Estimated by a model fitted to DFT

wurtzite ZnO, nearest-neighbor C<sub>O</sub>–F<sub>O</sub> pair by ML-predicted HSE06 hybrid DFT (remark: shallow levels aren't counted) -> charge-state transition level (1+/0) referenced to the VBM 1.53 eV
ZnSe (F-43m), As migration by the interstitial mechanism, zinc-blende, charge +1 by ML-HSE06 hybrid DFT -> migration barrier 0.61 eV